Output of a DFT surrogate for known or invented materials (not simulated directly).

Compound	Symmetry	Theory	Imaginary part of the dielectric constant due to interband transitions at 1.25 eV
AsIn6Ga8	R-3	ML-r2SCAN	66
Ca2MgCu9	R-3m	ML-r2SCAN	22.6
Ni4HfPd3Ba2	P-4m2	ML-r2SCAN	26.6
AlMg2Mn	Ama2	ML-r2SCAN	39.6
InZrSm	P-62m	ML-r2SCAN	27.4
Al5Cu2Y	P4/nbm	ML-r2SCAN	28.9
AlSc4Ag3Sr2	P-4m2	ML-r2SCAN	22.8
FeNi3V4	Pmmm	ML-r2SCAN	32.0
Y6MgIn5	Cmmm	ML-r2SCAN	37.3
Sc2CuAg4	C2/m	ML-r2SCAN	21.2
IrRhMoGa	I-4m2	ML-r2SCAN	29.5
BiInCa	Cmcm	ML-r2SCAN+rVV10	6.5
Bi2CuHo	P4/nmm	ML-r2SCAN	19.2
VTi	P4/nmm	ML-r2SCAN	27.7
CuInY6	I4/mmm	ML-r2SCAN	26.3
AgIr	Pma2	ML-r2SCAN	39.1